Estimated by a model fitted to DFT

Within ML-estimated r²SCAN+rVV10, hexagonal YSF(10-10) deposited on rhombohedral KTbS2(10-14) is found to have a work of separation per unit area of 0.5 J/m^2.
Within ML-estimated r²SCAN+rVV10, orthorhombic Ca2SnO4(101) deposited on tetragonal HgCdTe2(112) [zincblende (110)] is found to have a work of separation per unit area of 0.6 J/m^2.
Within ML-estimated r²SCAN+rVV10, orthorhombic Mo2C(101) deposited on α-Ga(111) is found to have a work of separation per unit area of 3.3 J/m^2.
Within ML-estimated r²SCAN+rVV10, hexagonal NbB2(10-11) deposited on orthorhombic Nb2C(100) is found to have a work of separation per unit area of 3.1 J/m^2.